melt-quenched amorphous silicon aluminum oxynitride (Al/(Si+Al) = 0.35, N/(N+O) = 0.38)
functional: ML-r²SCAN+rVV10
remark: a learned potential made the glass
tensile modulus: 155 GPa

melt-quenched amorphous zirconium yttrium boron oxynitride (Y/(Zr+Y+B) = 0.19, B/(Zr+Y+B) = 0.18, N/(N+O) = 0.48)
functional: ML-r²SCAN+rVV10
remark: a learned potential made the glass
tensile modulus: 131 GPa